ML-r2SCAN+D4 predicts that monoclinic ThO<sub>3</sub> (P2<sub>1</sub>/m) has an estimated energy band gap of 3.22 eV. ML-r2SCAN+U predicts that a neutral O vacancy in YBi7W2Te2O24 (P1) (O-rich) has a formation energy of 1.77 eV. ML-DFT (r2SCAN) gives Y2BiPd4Ga3 (P-4m2) a free-carrier plasma frequency of 4.36 eV. ML-r2SCAN+rVV10 predicts that RbLaZn2Sb2O (P4/nmm) has an estimated energy band gap of 0.00 eV. ML-DFT (r2SCAN) predicts that tetragonal AgPd<sub>4</sub>Ge<sub>2</sub>(1 0 1) surface (P4<sub>2</sub>/mnm) has a vacuum work function of 4.56 eV. an ML model of a learned potential predicts that amorphous Si-La-O-N (cation ratio Si:La = 53:47, N/(N+O) = 0.14) has a dens. of 4.59 g/cm^3. ML-DFT (r2SCAN) gives monoclinic C<sub>14</sub>H<sub>12</sub>N<sub>4</sub>O<sub>3</sub>S (P2<sub>1</sub>) a static dielectric constant κ of 4.12. ML-DFT (r2SCAN) predicts that rhombohedral BaNi<sub>3</sub>Mo<sub>6</sub>O<sub>16</sub> (R-3m) has a ΔE<sub>f</sub> of -1.99 eV atom⁻¹.